About these data: all values are estimated by a machine-learned model of the named method and are neither calculated nor measured. Some random noise has been added.

What does ML-r2SCAN give for the interfacial dopant segregation energy of the TiAl/Si(110) interface with Al at a site normally held by Si (remark: an idealized interface)? -2.0 eV.
Within ML-r2SCAN, the best-site segregation energy (interface minus semiconductor interior) for the Zn/Si(001) interface with Be at a site normally held by Si (remark: an idealized interface) comes to about -1.90 eV.
Method: ML-r2SCAN; property: segregation energy (minimum dopant energy over interface sites minus its energy within the semiconductor); structure: one Al atom in an interstitial position sitting between the V film and the SiGe(110) surface (remark: an idealized interface); value: -3.2 eV.
If ML-r2SCAN is used for an extra H atom between lattice sites at the interface that Si(001) forms with Hf5Ge3 (remark: an idealized interface), the resulting segregation energy (minimum dopant energy over interface sites minus its energy within the semiconductor) is -1.0 eV.
Within the ML-r2SCAN approximation, the bulk-to-interface transfer energy (dopant energy at the best interface site minus that in the semiconductor) for Nb3Au2 (relaxed from COD 1510447) on SiGe(110) with an extra W atom between lattice sites at the interface (remark: an idealized interface) takes the value -3.7 eV.
When an interface between Hf5Si3 and Si(111) containing the Pd_i defect (remark: an idealized interface) is treated with ML-r2SCAN, the best-site segregation energy is -1.44 eV.
In the case of an interstitial Ni atom sitting between the Ir2Si film and the Ge(110) surface (remark: an idealized interface), the segregation energy per atom (most stable interface position minus a position inside the semiconductor) from ML-r2SCAN is about -1.8 eV.
Note on the B_Ge substitutional defect sitting between the Fe film and the Ge(110) surface (remark: an idealized interface): minimum segregation energy (interface minus semiconductor interior, at the most favourable site) with ML-r2SCAN is -1.5 eV.
The interfacial segregation energy for the B_i defect at the boundary between Ge(001) and a film of Y3Si5 (AlB2 type with ordered vacancies) (remark: an idealized interface), according to ML-r2SCAN, is about -3.66 eV.
For the Ta interstitial at the Si(111) face beneath a layer of Yb (remark: an idealized interface), ML-r2SCAN gives the dopant segregation energy (positive if the dopant prefers the semiconductor interior to every interface site) as -1.9 eV.
ML-r2SCAN predicts the segregation energy (final minus initial energy as the dopant leaves the semiconductor interior for the best interface site) for interstitial Nb at the plane of contact between Er and Si(111) (remark: an idealized interface) to be -1.08 eV.
